Machine-learning estimates for possibly hypothetical materials (not calculations):

With ML-r2SCAN meta-GGA, we obtain for amorphous Hf61Zr25La14 oxide (remark: a learned potential made the glass) a static relative permittivity of 21. Calculations on amorphous Sb35In18Se47 with ML-r2SCAN meta-GGA (remark: a learned potential made the glass) yield a static relative permittivity of 33.